# Machine-learning estimates for real and hypothetical materials (not calculations)

Q: What does ML-DFT (r2SCAN) give for trigonal Nb8In4ScC3 [P-3m1]?
A: The Debye temperature TD is 420 K.

Task: estimate the ML-DFT (r2SCAN) result for orthorhombic CuPdBiSe3 [P212121].
Answer: predicted minimum direct energy gap 0.61 eV

Q: What does ML-DFT (r2SCAN) give for a neutral Sr-site vacancy (V_Sr) in tetragonal SrMnAsF [P4/nmm] (Sr-rich growth conditions)?
A: The Δμ_tot is -0.01 μB.

Task: estimate the ML-r2SCAN+rVV10 with HSE06 band edges result for Se-site F (F_Se) in 2H epsilon-gallium selenide (growth conditions most conducive to defect formation) (remark: further charges may be stable).
Answer: charge-state -1 formation energy (EF at the VB maximum) 2.48 eV

Q: What does ML-DFT (r2SCAN) give for rhombohedral Lu7O12 [R-3]?
A: The predicted band gap including spin-orbit coupling is 0.00 eV.

Task: estimate the ML-DFT (r2SCAN) result for FeRuRhAl [F-43m].
Answer: reflectance at 450 nm 58.2 %

Task: estimate the ML-r2SCAN+rVV10 result for tetragonal MnTe11IrPb3W2 [I4/mmm].
Answer: net magnetization 0.014 T

Task: estimate the ML-r2SCAN+rVV10 shifted to the HSE06 gap result for monoclinic I2SiAs2Se9 [P21].
Answer: RI at 589 nm 3.21